Surrogate-model predictions

monoclinic HfO2, As–S defect pair (As_{Hf}–S_{O}) | ML-estimated HSE06 | binding energy Eb (As_{Hf}′ + S_{O}× -> (As_{Hf}–S_{O})′, energy cost of separating the pair) 1.16 eV
4H-SiC in P63mc, B on C's site next to F on C's site | estimated HSE06 | binding energy Eb (B_{C}′ + F_{C}• -> (B_{C}–F_{C})×, energy cost of separating the pair) 1 eV